# Machine-learning estimates for materials that may not exist

When an In0.375Al0.4375Ga0.1875As0.5625Sb0.4375/In0.4375Al0.3125Ga0.25As heterostructure, strained to InP (001) is calculated with ML-HSE06+SOC (remark: this method failed a lab check), the hole barrier from the first layer into the second is 0.44 eV. We ran ML-r2SCAN+U on Zn3Er2Cu2PtO10 (No. 12) and found that its formation energy is -1.99 eV per atom. When N at the O position (NO) in CuPdO2 (No. 10) is calculated with ML-HSE (remark: further charges may be stable), the transition level above valence band (+1/0) is 0.03 eV. When Pd6HfSb (P4/mmm) is calculated with ML-r²SCAN, the plasma frequency is 3.38 eV. When Se on Ge's site in In2GeSe2 (Pnma) is calculated with ML-r2SCAN+rVV10 with HSE06 band edges (remark: further charges may be stable), the transition level above valence band (+1/0) is 0.41 eV. We ran ML-r²SCAN on amorphous Zr48Hf36B16 (remark: a learned potential made the glass) and found that its density is 9.19 g/cm³. We ran ML-r2SCAN+rVV10 on amorphous La0.66Sc0.34O1.5 (remark: a learned potential made the glass) and found that its Young's modulus is 91 GPa. We ran ML-r2SCAN+rVV10 on CsBi2 (Fd-3m) (remark: without LO-TO splitting) and found that its highest zone-center phonon frequency is 107 cm⁻¹. We ran ML-r2SCAN with HSE06 band edges on S on Mg's site in MgHg3S4 (P-43m) (remark: further charges may be stable) and found that its transition level above valence band (0/-1) is 1.29 eV. When the Au–Pt exchange defect in Ca2AuPt7 (No. 115) (charge: 0) is calculated with ML-r²SCAN, the energy to exchange two nearby atoms is -0.10 eV. We ran ML-r²SCAN on amorphous Ti64Si30Hf6 oxide (remark: a learned potential made the glass) and found that its static dielectric constant is 15.3. We ran ML-GGA-PBEsol on Ta3Se2 (No. 139) and found that its resistivity at 300 K is 24.0 μΩ cm. We ran ML-r2SCAN+rVV10 with HSE06 band edges on Fm-3m Co2MnAl(100) on R-3c Ga2O3(0001) (remark: this method failed a lab check) and found that its electron barrier is 0.91 eV. We ran ML-r²SCAN on Ba2V4BiO13 (No. 36) and found that its hole mass is 20.4 m_e. We ran ML-r²SCAN on Ga5Fe13Co3Ru (I4/mmm) and found that its formation energy is -0.11 eV per atom. When RbKReH9 (No. 62) is calculated with ML-r²SCAN, the mean electron effective mass is 3.0 electron masses. When a neutral N vacancy in Sr3MoN4 (Pbca) (N-rich) is calculated with ML-r²SCAN, the formation energy is 3.13 eV. When the (010) surface of lanthanum digermanide (LaGe2) (No. 70) is calculated with ML-r²SCAN, the work function is 3.67 eV. When a B6As(10-11)/CaS(100) heterostructure is calculated with ML-r2SCAN+rVV10 with HSE06 band edges, the valence offset (film less substrate) is 0.80 eV. When YIn31As32 (P-43m) is calculated with ML-r2SCAN+rVV10, the formation energy is -0.39 eV per atom. When KYS3 (No. 36) is calculated with ML-r2SCAN+rVV10, the mean electron effective mass is 0.71 electron masses. We ran ML-r2SCAN+rVV10 with HSE06 band edges on a NbFeSb(100)/AlAs(110) heterostructure and found that its valence offset (film less substrate) is 0.36 eV. When Co at the Ni position (CoNi) in BaNi4O5 (No. 12) (optimal growth conditions for forming the defect) is calculated with ML-r2SCAN with HSE06 band edges (remark: further charges may be stable), the formation energy with Fermi level in mid gap is 0.45 eV. When LaSe6In6 (No. 71) is calculated with ML-r²SCAN, the plasma frequency is 3.16 eV. We ran ML-r2SCAN+U on NiSnGe2O7 (No. 5) and found that its formation energy is -1.76 eV per atom. When AuAlCu (P4/nmm) is calculated with ML-HSE, the estimated band gap is 0.00 eV. We ran ML-r²SCAN on a dilute Au solute in Sn (Im-3m) and found that its heat of solution from its element is 0.09 eV. We ran ML-r2SCAN+rVV10 on a dilute Si solute in Sb (R-3m) and found that its heat of solution from its element is 0.69 eV. We ran ML-HSE on the (0001) surface of MgIn2S4 (P-3m1) (from the bulk band edges) and found that its ionization potential is 5.79 eV. We ran ML-r2SCAN, quasi-harmonic to first order on Sc3SiNiBRh (No. 38) and found that its mean linear thermal expansion at 300 K by r2SCAN is 9.5 10⁻⁶/K. We ran ML-r2SCAN+rVV10 on ZrS3 monolayer/Ir(111) and found that its unrelaxed work of separation is 2.01 J/m². We ran ML-r²SCAN on a neutral As monovacancy (VAs) in Zr13Ta3As16 (No. 221) (arsenic-rich environment) and found that its formation energy is 1.52 eV.